At the ML-r2SCAN+rVV10 level, LiNRa (Pnma, no. 62) shows an incompressibility of 38.9 GPa. At the ML-r2SCAN, quasi-harmonic to first order level, Ho$_{5}$LaThZr$_{5}$ (P6/mmm, no. 191) shows an average linear CTE at 300 K (r2SCAN) of 8.7 ppm/°C. At the ML-r2SCAN level, MgRh$_{2}$RuSn$_{2}$ (P-3m1, no. 164) shows an enthalpy of formation of -0.46 eV per atom. According to ML-HSE06, Fr3LaSb2O6 (P-3m1) has an estimated band gap of 4.02 eV. According to ML-HSE06+D3, Cu2MgSiTe4 (No. 121) has an ε(0) of 9.6. At the ML-r2SCAN level, Al$_{4}$Co$_{10}$Sc$_{15}$Ti$_{6}$ (P-4m2, no. 115) shows an estimated band gap of 0.00 eV. At the ML-HSE06 level, a Cr$_{2}$H$_{2}$O$_{8}$Pb(01-12) slab (R-3m, no. 166) (from the bulk band edges) shows an ionization energy of 8.45 eV. At the ML-r2SCAN level, B$_{2}$MoRh$_{5}$Sc$_{2}$ (P4/mbm, no. 127) shows a Drude plasma energy ħΩ_p of 3.38 eV. At the ML-r2SCAN+rVV10 with HSE06 band edges level, an AgInTe$_{2}$(001)/PbClF(001) junction shows a valence band step from PbClF to AgInTe$_{2}$ of 2.28 eV. At the ML-r2SCAN level, AsBi$_{7}$O$_{16}$Rb$_{8}$ (P-1, no. 2) shows a m$_{h}$ of 6.1 m₀. At the ML-r2SCAN level, the (01-1) surface of Ca3Fe2Re2S12 (P1) shows a surface energy per unit area of 0.29 J/m². According to ML-r2SCAN with HSE06 band edges, S$_\text{P}$ in BeLiP (P4/nmm, no. 129) (remark: further charges may be stable) has a transition level ε(0/−) measured from the VBM of 1.96 eV. At the ML-r2SCAN+rVV10 level, a-Si$_{20.2}$Al$_{13.8}$Nb$_{1.4}$O$_{64.6}$ (remark: a learned potential made the glass) shows a modulus of elasticity of 81 GPa. According to ML-r2SCAN+U, As$_{2}$MoO$_{10}$Sr$_{3}$ (P2$_{1}$2$_{1}$2$_{1}$, no. 19) has an effective mass of electrons of 12.3 m₀. According to ML-r2SCAN, Sr$_{2}$Zn (C2/m, no. 12) (remark: without LO-TO splitting) has a highest-frequency Γ mode without LO–TO splitting of 143 cm-1. At the ML-DD-RSH-CAM level, Zr$_\text{In}$ in indium tellurate (P321, no. 150) (remark: further charges may be stable) shows a transition level ε(+/0) measured from the VBM of 4.34 eV. According to ML-r2SCAN+rVV10, amorphous Ta76Hf16Ti8 oxide (remark: a learned potential made the glass) has an energy of formation of -3.15 eV per atom. According to ML-r2SCAN, an Ag$_{4}$CsGe$_{6}$Rb(110) slab (Cmmm, no. 65) has a surface energy per unit area of 0.37 J/m². At the ML-r2SCAN+rVV10 with HSE06 band edges level, an AlTaO$_{4}$(010)/hexagonal MoTe$_{2}$(0001) junction shows a valence band step from MoTe$_{2}$ to AlTaO$_{4}$ of -2.28 eV. At the ML-r2SCAN+U+rVV10 and HSE06 level, Y5W4Mo2O26 (P-1) shows an ε(0) of 10.1. At the ML-r2SCAN level, a Ge$_{7}$Mo$_{4}$RaSc$_{2}$(110) slab (F-43m, no. 216) shows a surface energy per unit area of 1.08 J/m². According to ML-r2SCAN, BaMgSn2Te2O12 (P1) has an enthalpy of formation of -1.85 eV per atom. According to ML-r2SCAN, C$_{7}$H$_{15}$NaO$_{7}$Te (P2$_{1}$, no. 4) (300 K) has a lattice thermal conductivity κ$_{l}$ in the absence of isotopic disorder of 1.10 W/(m·K). At the ML-r2SCAN+U level, O$_{4}$PTe (P2$_{1}$/c, no. 14) (remark: without LO-TO splitting) shows a highest-frequency Γ mode without LO–TO splitting of 1194 cm-1. According to ML-r2SCAN+rVV10, the (11-20) surface of CuBiSb2 (P3) has an E$_{vac}$ − E$_{F}$ of 4.35 eV. At the ML-r2SCAN with HSE06 band edges level, Ge(111) contacted by TiAl$_{3}$ (remark: this method failed a lab check) shows an electron injection barrier of 0.53 eV. At the ML-r2SCAN with HSE06 band edges level, SiGe(001) contacted by MnCoSi (remark: this method failed a lab check) shows an electron injection barrier of 0.66 eV. According to ML-r2SCAN+rVV10, an AcRbSe$_{2}$(01-15) slab (R-3m, no. 166) has a surface energy per unit area of 0.49 J/m². According to ML-r2SCAN, an In$_{5}$Li$_{5}$Ni$_{3}$O$_{15}$Zn$_{2}$(310) slab (Cmcm, no. 63) has a surface energy per unit area of 1.11 J/m². At the ML-r2SCAN+rVV10 with HSE06 band edges level, a Pb$_{2}$ZrTiO$_{6}$(110) [perovskite (100)]/SrS(100) junction shows a valence band step from SrS to Pb$_{2}$ZrTiO$_{6}$ of -0.76 eV. According to ML-r2SCAN, K$_{3}$O$_{12}$Po$_{4}$ (Im-3m, no. 229) has an incompressibility of 126 GPa. According to ML-HSE06+SOC, the interface of AlAs$_{0.125}$Sb$_{0.875}$ with Al$_{0.6875}$Ga$_{0.3125}$As$_{0.25}$Sb$_{0.75}$ on GaSb(001) (remark: this method failed a lab check) has a valence band step from Al$_{0.6875}$Ga$_{0.3125}$As$_{0.25}$Sb$_{0.75}$ to AlAs$_{0.125}$Sb$_{0.875}$ of -0.13 eV.